monoclinic Lu2O6Se [C2/c], (011) face, from the bulk band edges by ML-r²SCAN => valence band maximum below the vacuum level 7.33 eV
monoclinic MgCuGe3N5 [Pc], (010) face, from the bulk band edges by ML-r²SCAN => valence band maximum below the vacuum level 4.65 eV
tetragonal ScInAs2O8 [I-4m2], (100) face, from the bulk band edges by ML-r²SCAN => valence band maximum below the vacuum level 8.42 eV
CaAlHfN3 [P21], (100) surface, from the bulk band edges by ML-r²SCAN => valence band maximum below the vacuum level 3.55 eV